Calculated results with some random noise added

compound	space group	case	functional	remark	result
C	Fd-3m	Zn migration by the interstitial mechanism, diamond-cubic, charge +2	approximate r²SCAN	-	ΔEm for 3D migration 0.91 eV
molybdenite (MoS₂)	P6₃/mmc, #194	O–Nb defect pair (OS–NbMo)	approximate HSE06	-	Eb for Fermi energy at the conduction band edge (positive if bound) -0.1 eV
BAs	F4̄3m, #216	Al hopping between interstitial positions, zinc-blende, +1 charge state	approximate r²SCAN	In r2SCAN a form with the displaced host atom further from the guest, or the host further rearranged, lies up to 0.7 eV below the lowest compact form	ΔEm for 3D migration 1.08 eV
zincblende GaP	-	vacancy–N defect pair (VGa–NP)	approximate HSE06	N_P–v_Ga can rearrange into a lower defect; v_Ga can rearrange into a lower defect	Eb for N_P⁰ + V_Ga⁻² ⇌ (N_P-V_Ga)⁻² (positive if bound) 0.3 eV
wurtzite AlN	P6₃mc, #186	Mg–Ge defect pair (MgAl–GeAl)	approximate HSE06	-	Eb for Fermi energy at mid-gap (positive if bound) 0.46 eV
rutile TiO₂	P4₂/mnm, #136	vacancy–F defect pair (VO–FO)	approximate HSE06	sensitive to the host's soft mode	(+1/0) donor level below the conduction band 0.09 eV
wurtzite GaN	P63mc	O on N's site next to Zn on Ga's site	approximate HSE06	-	Eb for O_N⁺¹ + Zn_Ga⁻¹ ⇌ (O_N-Zn_Ga)⁰ (positive if bound) 0.91 eV
Au	Fm3̄m, #225	Re–vacancy pair moving on the Au sublattice, fcc	approximate r²SCAN	-	ΔEm for 3D migration 1.29 eV